Source of all values: a machine-learned model estimating the named method's output, not calculations or measurements. Some random noise has been added.

At the ML-estimated r²SCAN level, the bulk-to-interface segregation energy for a single sodium interstitial at the interface of Si(001) with an overlayer of La5Si3 (relaxed from COD 1531377) (remark: an idealized interface) is -1.14 eV.
Going by ML-estimated HSE, the sequential binding energy (energy with which the preformed neutral cluster holds one further neutral interstitial) for the dopant-decorated vacancy S2V in Si after capturing an interstitial carbon atom should be 2.5 eV.
Property: segregation energy per atom (most stable interface position minus a position inside the semiconductor); system: a single chlorine interstitial at the interface of Si(001) with an overlayer of Hf (remark: an idealized interface); ML-estimated r²SCAN value: -1.5 eV.
For the pair binding energy (neutral pair from neutral constituents, positive = bound) for As on P's site next to interstitial Au in zinc-blende InP (F-43m), the ML-estimated HSE value is 0.3 eV.
The short answer is that the ML-estimated HSE E_bind (energy cost of separating the pair) for neutral pair from neutral constituents for Cu on Si's site next to interstitial Hf in diamond cubic Si (Fd-3m) is 2.4 eV.
In the case of a layer of In(101) on a substrate of TeO2(101) with hydrogen at a dose of 1.2e15 cm^-2 sandwiched between them (remark: not checked against measurements), the relaxed work of separation (impurity left on the energetically preferred surface) from ML-estimated r²SCAN is 0.00 J m⁻².
The ML-estimated r²SCAN+rVV10 result for the interfacial work of separation of NiAl(110)/MoSi2(001) with 4.9e14 atoms/cm² of fluorine between film and substrate (remark: this method has passed no lab check, and failed one on pairs that react) is 1.46 J m⁻².
The ML-estimated HSE prediction for the complex binding energy for neutral defects (> 0 is attractive) of Ca on Sr's site next to interstitial Mn in tetragonal SrTiO3 (I4/mcm) is 1.3 eV.
Note that the ML-estimated HSE binding energy (positive if they attract) (between neutral defects) for the selenium-molybdenum pair (Se_{F}–Moᵢ) in fluorite calcium difluoride is about 6.03 eV.
Question: For an interface between HfGe (FeB type) and Ge(110) containing a substitutional arsenic atom (remark: an idealized interface), what is the segregation energy per dopant atom in ML-estimated r²SCAN? Answer: -1.03 eV.
If ML-estimated r²SCAN is used for a film of CuAu(101) on Ru-terminated RuSi(111) with 8.8 atoms of sulfur per square nanometre at the interface (remark: not checked against measurements), the resulting impurity-modified work of separation is about 0.43 J m⁻².
